strontium hafnate/K0.5Na0.5SbO3, strained to SrZr0.25Ti0.75O3 (001)
functional: an ML model of a dielectric-dependent hybrid with spin–orbit coupling
remark: this method failed a lab check
electron barrier from the first layer into the second: -4.0 eV